Wherever a method is named below, the value is a machine-learned estimate of what it would give, not a calculation or measurement. Some random noise has been added.

For the interface segregation energy (referenced to the dopant inside the semiconductor, negative if the best interface site attracts it) for In on a host lattice site at the interface of Si(001) with an overlayer of ScRh3 (remark: an idealized interface), the ML-r2SCAN value is -1.3 eV.
The ML-r2SCAN value of the relaxed film-substrate work of separation for Cr(110) on Si2N2O(010) (sinoite structure) with N at 9.3 atoms per nm² trapped beneath the film (remark: not checked against measurements) is 1.57 J/m2.
When one Zn atom in an interstitial position and substitutional Al on the Ge site in adjacent positions in the SiGe lattice is treated with ML-HSE06, the binding energy (separated minus paired, all defects neutral) is 1.3 eV.
According to ML-r2SCAN+rVV10, the relaxed interfacial work of separation for B-ended aluminium diboride-type TaB2(0001) covered first with 12.1 atoms of F per square nanometre and then with In(101) (remark: this method has passed no lab check, and failed one on pairs that react) equals about 0.52 J/m².
The predicted dopant segregation energy for amorphous TaYO4 on Si(001) with a single Nb interstitial at the interface (remark: an idealized interface; a learned potential made the glass), using ML-r2SCAN, is 0.2 eV.
When the nearest-neighbour pair of the Cr interstitial and a single Cl atom replacing S in bulk 2H-WS2 is treated with ML-HSE06, the pair stabilization energy (energy saved by combining two neutral defects into a neutral complex) is 0.47 eV.
For Ir(111) in contact with BaO-ended cubic perovskite-type BaSnO3(001) across an interface containing 8.8e14 F atoms per square centimetre (remark: not checked against measurements), the relaxed work of separation (cost per unit area of detaching the film, with the impurity on the more favourable face) at the ML-r2SCAN level of theory is 1.1 J/m².
Applied to the N-on-Ge substitution placed at the NiSi-on-Ge(001) interface (remark: an idealized interface), ML-r2SCAN gives the interface segregation energy (referenced to the dopant inside the semiconductor, negative if the best interface site attracts it) as -2.3 eV.
This section concerns Se on a host lattice site at the junction of Au (fcc) and SiGe(001) (remark: an idealized interface), whose dopant segregation energy (positive if the dopant prefers the semiconductor interior to every interface site) in ML-r2SCAN is -1.59 eV.
With the ML-HSE06 functional, the trap binding energy (last interstitial only, all species neutral, positive if trapped) for germanium containing the Au interstitial attached to a monovacancy with four Ga substituted in its first shell works out to 4.4 eV.
